Surrogate-model predictions for possibly hypothetical materials (not simulated directly)

When AlCoO3 in Pna21 (T = 300 K) is calculated with ML-r²SCAN+U, the median relaxation time of heat-carrying phonons is 14.2 ps.